Machine-learning estimates, not calculations

Task: estimate the ML-r2SCAN result for diffusion of the Fe_{Zn}-V_{Zn} complex in Te1 Zn1 (#216) (zinc-blende, charge state +1).
Answer: migration barrier 1.55 eV

Q: What does ML-estimated HSE06 give for a complex of lithium at an interstitial site and silicon-site phosphorus in α-quartz SiO2 (#154) (remark: shallow levels aren't counted)?
A: The (+2/0) defect level above the top of the valence band is 4.31 eV.

Q: What does estimated HSE06 give for a complex of copper at an interstitial site and oxygen-site tellurium in Hf1 O4 Zr1 (#7) (ordered alloy structure)?
A: The binding energy of the complex (positive means attraction) for Te_{O}^{••••••} + Cu_{i}^{••} -> (Te_{O}–Cu_{i})^{••••••••} is -1.54 eV.

Task: estimate the ML-predicted HSE06 result for a complex of potassium at an interstitial site and carbon at an interstitial site in zincblende ZnSe (#216) (remark: shallow levels aren't counted).
Answer: (+1/0) defect level above the top of the valence band 1.44 eV

Task: estimate the ML-HSE06 result for a complex of cadmium-site calcium and tellurium-site carbon in zincblende CdTe (#216).
Answer: binding energy of the complex (positive means attraction) for neutral pair from neutral constituents 0.5 eV

Q: What does estimated HSE06 give for a complex of a zinc substitutional and a magnesium substitutional in cubic diamond (C) (remark: shallow levels aren't counted)?
A: The (+1/0) defect level above the top of the valence band is 0.87 eV.

Q: What does surrogate HSE06 give for a complex of boron-site silicon and boron-site hafnium in c-BN (remark: shallow levels aren't counted)?
A: The (0/-1) defect level above the top of the valence band is 5.54 eV.

Task: estimate the estimated HSE06 result for argon hopping between interstitial positions in Hf1 O4 Si1 (#141) (zircon-type, charge state 0).
Answer: migration barrier 0.18 eV

Task: estimate the surrogate HSE06 result for Ge on Ga's site next to Zn on Ga's site in beta-Ga2O3 (C2/m).
Answer: binding energy of the complex (positive means attraction) for Ge_{Ga}^{•} + Zn_{Ga}^{•} -> (Ge_{Ga}–Zn_{Ga})^{••} -0.19 eV

Task: estimate the ML-estimated HSE06 result for a complex of hydrogen at an interstitial site and selenium-site tellurium in 2H-WSe2.
Answer: binding energy of the complex (positive means attraction) for Fermi level at the conduction band minimum -0.15 eV

Task: estimate the ML-predicted HSE06 result for a complex of arsenic-site oxygen and gallium-site barium in zincblende GaAs.
Answer: binding energy of the complex (positive means attraction) for Ba_{Ga}′ + O_{As}^{•} -> (Ba_{Ga}–O_{As})^{×} 1.84 eV

Task: estimate the ML-HSE06 result for a complex of hafnium-site magnesium and hafnium-site barium in polar orthorhombic HfO2 (#29) (remark: shallow levels aren't counted).
Answer: (-2/-4) defect level above the top of the valence band 2.27 eV

Task: estimate the estimated HSE06 result for In on Zn's site next to interstitial Cu in wurtzite ZnO (P63mc) (remark: shallow levels aren't counted).
Answer: (+2/0) defect level above the top of the valence band 2.52 eV

Q: What does surrogate r2SCAN give for beryllium hopping between interstitial positions in Al1 La1 O3 (#167) (rhombohedral, charge state +2)?
A: The migration barrier is 1.3 eV.

Q: What does surrogate r2SCAN give for niobium hopping between interstitial positions in O2 Zr1 (#137) (tetragonal, charge state +5)?
A: The migration barrier is 2.99 eV.

Task: estimate the ML-HSE06 result for Si migration by the interstitial mechanism in TiO2 (I41/amd) (anatase, charge +2).
Answer: migration barrier 1.38 eV

Task: estimate the ML-predicted HSE06 result for a complex of a molybdenum vacancy and molybdenum-site gallium in 2H-MoS2 (#194) (remark: shallow levels aren't counted).
Answer: (0/-1) defect level above the top of the valence band 0.29 eV

Task: estimate the ML-predicted HSE06 result for a complex of carbon at an interstitial site and nitrogen-site fluorine in alpha-GaN.
Answer: binding energy of the complex (positive means attraction) for Fermi level in the middle of the gap 0.72 eV

Q: What does estimated HSE06 give for a complex of germanium-site zirconium and germanium-site barium in rutile GeO2?
A: The binding energy of the complex (positive means attraction) for Ba_{Ge}′ + Zr_{Ge}^{×} -> (Ba_{Ge}–Zr_{Ge})′ is 0.32 eV.

Q: What does surrogate HSE06 give for a complex of oxygen-site selenium and beryllium-site calcium in wurtzite BeO (#186)?
A: The binding energy of the complex (positive means attraction) for Ca_{Be}^{×} + Se_{O}^{••} -> (Ca_{Be}–Se_{O})^{••} is 1.37 eV.

Q: What does ML-predicted HSE06 give for B on Si's site next to a vacancy of Si in β-Si3N4 (P63/m)?
A: The binding energy of the complex (positive means attraction) for B_{Si}′ + V_{Si}′′ -> (B_{Si}–V_{Si})′′′ is -0.53 eV.

Q: What does ML-predicted HSE06 give for Ge migration by the interstitial mechanism in GaP (F-43m) (zinc-blende, charge +1)?
A: The migration barrier is 0.92 eV.

Task: estimate the ML-estimated HSE06 result for palladium hopping between interstitial positions in O3 Sc2 (#206) (bixbyite, charge state +2).
Answer: migration barrier 2 eV

Q: What does surrogate HSE06 give for a complex of a selenium substitutional and a carbon substitutional in diamond-cubic Ge (remark: shallow levels aren't counted)?
A: The (+2/+1) defect level below the bottom of the conduction band is 0.45 eV.